Mo5Zn3 (P63/mcm)
functional: ML-r²SCAN
intrinsic resistivity at 300 K: 63 μΩ cm

La2Ta3Si6B2 (P2/c)
functional: ML-r²SCAN
intrinsic resistivity at 300 K: 51 μΩ cm